Ru2Cu2La3 [Amm2, no. 38] / ML-r²SCAN / interband ε2 (3 eV): 15.4
CeS2 [P4/nmm, no. 129] / ML-r²SCAN / interband ε2 (3 eV): 4.77
In8Mg2La [C2/m, no. 12] / ML-r²SCAN / interband ε2 (3 eV): 9.5
NbLa6P2Se3 [Cmcm, no. 63] / ML-r²SCAN+rVV10 / interband ε2 (3 eV): 7.21
CuTaHfSi2 [C2/m, no. 12] / ML-r²SCAN / interband ε2 (3 eV): 16.1
La2Cu2Ni9Ge2Pt8 [Pmma] / ML-r²SCAN / interband ε2 (3 eV): 13.2
La3Ni2Ge4 [C2/m] / ML-r²SCAN / interband ε2 (3 eV): 12.1
Mg2ZrLa [P4/mmm, no. 123] / ML-r²SCAN / interband ε2 (3 eV): 10.4
ZnZrRh2 [I4/mmm, no. 139] / ML-r²SCAN / interband ε2 (3 eV): 17.4
Sc4RuInLa2 [R-3m] / ML-r²SCAN / interband ε2 (3 eV): 13.7
RuSc4S8 [C2/m, no. 12] / ML-r²SCAN / interband ε2 (3 eV): 7.18
Sn2AuCu [P-3m1, no. 164] / ML-r²SCAN / interband ε2 (3 eV): 8.3
PtAu2Sn2Y2 [C2/m] / ML-r²SCAN / interband ε2 (3 eV): 13.3
Zn8Cu4Ag [P-6m2, no. 187] / ML-r²SCAN / interband ε2 (3 eV): 11.0
IrLaSb2 [Cmmm, no. 65] / ML-r²SCAN+rVV10 / interband ε2 (3 eV): 14.0
ZnPd5Mn4 [P4/mmm, no. 123] / ML-r²SCAN / interband ε2 (3 eV): 14.4
Ir15Os3W14 [P21/m, no. 11] / ML-r²SCAN / interband ε2 (3 eV): 27.0
AlCu2MgLa4 [P-4m2, no. 115] / ML-r²SCAN / interband ε2 (3 eV): 9.4
SrNi4Zn8 [I4/mmm] / ML-r²SCAN / interband ε2 (3 eV): 13.2
TlTi6As2 [P-62m, no. 189] / ML-r²SCAN / interband ε2 (3 eV): 15.7
GaAu4Ge2Sb [P2/m, no. 10] / ML-r²SCAN / interband ε2 (3 eV): 7.47
Al3Ge2Sn2 [P422, no. 89] / ML-r²SCAN / interband ε2 (3 eV): 21.3
Ag2AuSbSe4 [R3] / ML-r²SCAN+rVV10 / interband ε2 (3 eV): 8.4
Ca2ZnIn3Sn4 [P-4m2] / ML-r²SCAN / interband ε2 (3 eV): 17.3
Cu2AlMg [P4/mmm, no. 123] / ML-r²SCAN / interband ε2 (3 eV): 8.9
Y7AlSnRh2 [I4/mmm] / ML-r²SCAN / interband ε2 (3 eV): 11.6
Ti6YIr5 [Immm] / ML-r²SCAN / interband ε2 (3 eV): 18.9
Rh2MoTiY2 [P-4m2, no. 115] / ML-r²SCAN / interband ε2 (3 eV): 17.7
Sc8C5F3 [P-4m2, no. 115] / ML-r²SCAN / interband ε2 (3 eV): 7.25
Au15Rh2SnMn9Sr2 [P-4m2, no. 115] / ML-r²SCAN / interband ε2 (3 eV): 10.9
Sr2PdAg7 [P-4m2] / ML-r²SCAN / interband ε2 (3 eV): 4.59
AuAg3Ba3 [Cmcm, no. 63] / ML-r²SCAN / interband ε2 (3 eV): 4.41